Task: estimate the ML-r²SCAN+rVV10 result for ζ-Fe2N-type V2C(110) covered by RuAl(110) (remark: this method failed a lab check).
Answer: work of adhesion Wad (at most 2γ_metal) 4.3 J/m2

Q: What does ML-r²SCAN+rVV10 give for rock salt-type KBr(001) covered by V(110) (remark: this method failed a lab check)?
A: The work of adhesion Wad (at most 2γ_metal) is 0.5 J/m2.

Task: estimate the ML-r²SCAN+rVV10 result for scheelite-type BaWO4(101) covered by Nb(110) (remark: this method failed a lab check).
Answer: work of adhesion Wad (at most 2γ_metal) 0.8 J/m2

Task: estimate the ML-r²SCAN+rVV10 result for Pt(001) on Mo2C(101) (ζ-Fe2N structure) (remark: this method failed a lab check).
Answer: work of adhesion Wad (at most 2γ_metal) 4.7 J/m2

Task: estimate the ML-r²SCAN+rVV10 result for β-NaFeO2-type MgSiN2(100) covered by In(101) (remark: this method failed a lab check).
Answer: work of adhesion Wad (at most 2γ_metal) 1.0 J/m2

Q: What does ML-r²SCAN+rVV10 give for Co2Si-type Ni2Si(101) covered by Rh(001) (remark: this method failed a lab check)?
A: The work of adhesion Wad (at most 2γ_metal) is 4.9 J/m2.

Task: estimate the ML-r²SCAN+rVV10 result for CrB-type NbB(111) covered by Pt(001) (remark: this method failed a lab check).
Answer: work of adhesion Wad (at most 2γ_metal) 5 J/m2

Q: What does ML-r²SCAN+rVV10 give for Ag(111) on V-ended V3Si(111) (A15 structure) (remark: this method failed a lab check)?
A: The work of adhesion Wad (at most 2γ_metal) is 2.5 J/m2.

Q: What does ML-r²SCAN+rVV10 give for B-terminated CuAl2-type Mo2B(001) covered by Zr(0001) (remark: this method failed a lab check)?
A: The work of adhesion Wad (at most 2γ_metal) is 3.8 J/m2.

Task: estimate the ML-r²SCAN+rVV10 result for orthorhombic perovskite-type NaTaO3(010) covered by Rh(111) (remark: this method failed a lab check).
Answer: work of adhesion Wad (at most 2γ_metal) 0.8 J/m2

Task: estimate the ML-r²SCAN+rVV10 result for ThH2-type Pt2Si(101) covered by Pt3Sn(111) (remark: this method failed a lab check).
Answer: work of adhesion Wad (at most 2γ_metal) 2.6 J/m2

Q: What does ML-r²SCAN+rVV10 give for cubic perovskite-type SrMoO3(110) covered by Ce(001) (remark: this method failed a lab check)?
A: The work of adhesion Wad (at most 2γ_metal) is 2.6 J/m2.